Task: estimate the ML-r²SCAN+rVV10 result for glassy Si0.61W0.22Nb0.17O2.305 (remark: a learned potential made the glass).
Answer: formation energy -2.7 eV atom⁻¹